Q: What does ML-r2SCAN+U+rVV10 give for GdCrBr6 in C2?
A: The formation energy is -1.51 eV atom⁻¹.